Predictions of a model fitted to DFT for real and hypothetical materials:

| Crystal | Space group | Theory | Reflectivity at 550 nm [%] |
|---|---|---|---|
| Mg7GaCu5SiSn5 | P3 | ML-DFT (r2SCAN) | 58.2 |
| Sc15Zn2Ag4Pd3Pt6 | P4/mmm | ML-DFT (r2SCAN) | 38.4 |
| NiCu6Sn | P6_3/mmc | ML-DFT (r2SCAN) | 65.1 |
| BaZnGa2 | R-3m | ML-DFT (r2SCAN) | 46.0 |